Estimated by a model fitted to DFT

Within ML-estimated r²SCAN+rVV10, Fm-3m GeTe(110) on F-43m LuNiSb(110) is found to have a work of separation W_sep of 1.87 J/m2.
Fm-3m ZrN(100) on P63/mmc MoSe2(0001) was studied in ML-estimated r²SCAN+rVV10 (remark: this method failed a lab check: work of separation), where its work of separation W_sep equals 0.89 J/m2.
Within ML-estimated r²SCAN+rVV10, Pm-3m Ca3SnO(110) on P-3m1 Nd2O2Se(01-11) is found to have a work of separation W_sep of 0.77 J/m2.
perovskite Ti3AlC(110) on CsCl-type NdZn(110) was studied in ML-estimated r²SCAN+rVV10, where its work of separation W_sep equals 2.96 J/m2.
P63/m Nb3Se4(10-10) on Pm-3m KZnF3(110) was studied in ML-estimated r²SCAN+rVV10 (remark: this method failed a lab check: work of separation), where its work of separation W_sep equals 0.95 J/m2.
tetragonal potassium uranate (001) on rock-salt sodium iodide (100) was studied in ML-estimated r²SCAN+rVV10, where its work of separation W_sep equals 0.36 J/m2.
cubic Ba3SnO(100) on cubic iridium(100) was studied in ML-estimated r²SCAN+rVV10, where its work of separation W_sep equals 3.02 J/m2.
cubic dititanium carbide (110) on orthorhombic copper germanium telluride (010) was studied in ML-estimated r²SCAN+rVV10, where its work of separation W_sep equals 3.23 J/m2.
cubic silver bromide (100) on trigonal SrMg2Sb2(0001) was studied in ML-estimated r²SCAN+rVV10, where its work of separation W_sep equals 0.91 J/m2.
Within ML-estimated r²SCAN+rVV10, Ru(0001) on VB(101) (CrB structure) (remark: this method has passed no lab check, and failed one on pairs that react) is found to have a work of separation W_sep of 4.8 J/m2.
Within ML-estimated r²SCAN+rVV10, L12 trinickel silicide (100) on rhombohedral LiPb(01-12) is found to have a work of separation W_sep of 2.54 J/m2.
Within ML-estimated r²SCAN+rVV10, Pnma TiSi(110) on Pca21 ZrO2(100) (remark: this method failed a lab check: work of separation) is found to have a work of separation W_sep of 1.4 J/m2.